CuV₂O₅ [Amm2, no. 38] was studied in ML-r²SCAN+U, where its enthalpy of formation equals -2.02 eV atom⁻¹.